A fitted model's guesses for materials that may not exist (not calculations)

ML-HSE06 + SOC run on Zn0.3125Cd0.25Mg0.4375S/Al0.875Ga0.125As0.25Sb0.75 interface, (001) orientation, at the in-plane lattice constant of GaAs (remark: this method failed a lab check) finished: electron barrier from the first layer into the second = 0.06 eV
ML-r2SCAN+rVV10 run on Hf2N2S(0001)/Cu2ZnGeSe4(001) junction (remark: this method failed a lab check) finished: work of separation = 0.72 J/m²
ML-r2SCAN+rVV10 run on NaCl(110)/InGaAs2(001) [zincblende (100)] junction (remark: this method failed a lab check) finished: work of separation = 0.45 J/m²
an ML model of the study of a defect (r2SCAN+rVV10, against HSE06's band edges) run on WSeS (P63mc), interstitial Ni (remark: further charges may be stable) finished: defect's formation energy in mid-gap, under the growth that favours it = 1.78 eV